Neural-network predictions (not first-principles results).

ML-r2SCAN run on Hf3Sc4 in I4/mmm, tetragonal finished: ω_p,max = 3.3 eV
ML-r2SCAN run on C2SiTa3 in P63/mmc, hexagonal finished: ω_p,max = 5.1 eV
ML-r2SCAN run on NScZn in P4/nmm, tetragonal finished: ω_p,max = 5.0 eV
ML-r2SCAN run on BaCaGa2 in P4/mmm, tetragonal finished: ω_p,max = 5.1 eV
ML-r2SCAN+rVV10 run on BiLa3Se8Y3 in C2, monoclinic finished: ω_p,max = 2.5 eV
ML-r2SCAN run on Ir3La6P in P21/m, monoclinic finished: ω_p,max = 1.7 eV
ML-r2SCAN run on Ba5Cu in P4/mmm finished: ω_p,max = 2.2 eV
ML-r2SCAN run on Au4FeGeZn2 in P4/mmm, tetragonal finished: ω_p,max = 5.9 eV
ML-r2SCAN run on Cu3Ni2Ti4 in P-3m1, trigonal finished: ω_p,max = 2.6 eV
ML-r2SCAN+rVV10 run on SrLa2Bi2 in P4/mbm finished: ω_p,max = 1.3 eV
ML-r2SCAN run on Al2HfLa2 in C2/m, monoclinic finished: ω_p,max = 2.4 eV
ML-r2SCAN run on Al18Ce3Mn8Pb3Rh3 in P-62m, hexagonal finished: ω_p,max = 2.6 eV
ML-r2SCAN run on GaIrPt2 in Pmm2, orthorhombic finished: ω_p,max = 6.4 eV
ML-r2SCAN run on AgS5Y7 in Cmcm, orthorhombic finished: ω_p,max = 3.2 eV
ML-r2SCAN run on Pd7Rh6 in R-3m, rhombohedral finished: ω_p,max = 5.9 eV
ML-r2SCAN run on Al18Ga9Sc2Ta3Y in R-3, rhombohedral finished: ω_p,max = 3.3 eV